Approximate values from a learned model for materials that may not exist.

When Fe6Ni2Te2Pd3 in #4 is calculated with ML-DFT (r2SCAN), the predicted bandgap is 0.0 eV. We ran ML-DFT (r2SCAN) on ScHf2TiC4 in R-3m and found that its predicted bandgap is 0.0 eV.